Neural-network predictions (not simulated directly):

| Crystal | Symmetry | Theory | CBM effective mass [m0] |
|---|---|---|---|
| ZnZr4(PO4)6 | R-3 | ML-DFT (r2SCAN) | 12.5 |